Machine-learning estimates.

Crystal; Symmetry; System; Theory; Remark; Result
CaAl2O7B2; R-3c; substitutional silicon on the boron site; ML-DD-RSH-CAM; further charges may be stable; transition level ε(1+/0) measured from the VBM 5.41 eV
Cd2SrO3; P-3m1; -; ML-r2SCAN; -; hole effective mass 1.67 m_e
amorphous Si57Sn43 oxide; -; -; ML-r²SCAN+rVV10; a learned potential made the glass; formation energy per atom -2.37 eV atom⁻¹
Sn4Ag4La3; Immm; (121) face; ML-r2SCAN; -; work function φ 3.78 eV
Cu4Mg4Y3; Immm; -; ML-r2SCAN; -; predicted bandgap 0.00 eV
ScPtNb; Fmmm; -; ML-r2SCAN; -; K0 159 GPa
Zr2Rh/gallium nitride (10-10) Schottky junction; -; -; ML-r2SCAN; -; interface energy per unit area -0.74 J m⁻²
Al3Pd4Ca2; Cmce; -; ML-r2SCAN; -; formation enthalpy -0.82 eV atom⁻¹
β-Al0.5In0.5GaO3/β-Al1.5Ga0.5O3 heterojunction (substrate: β-Al1.5Ga0.5O3(−201)); -; -; an ML model of a dielectric-dependent hybrid + SOC; this method failed a lab check; valence band offset (β-Al0.5In0.5GaO3 relative to β-Al1.5Ga0.5O3) 0.89 eV
amorphous W75B25; -; -; ML-r2SCAN; "a learned potential made the glass; the modulus is about 15% above a fully relaxed glass's"; Young's modulus (Y) 269 GPa
Ni2La2Si; Immm; -; ML-PBEsol; -; K0 88 GPa
Ca5Al2Sb6; Pbam; Si on Sb's site; ML-r²SCAN with HSE06 band edges; further charges may be stable; transition level ε(0/1-) measured from the VBM 0.09 eV